Surrogate-model predictions for known or invented materials (not simulated directly).

## TiTe2/1L PdSe2
ML-r²SCAN+rVV10 results
unrelaxed work of separation: 0.27 J/m²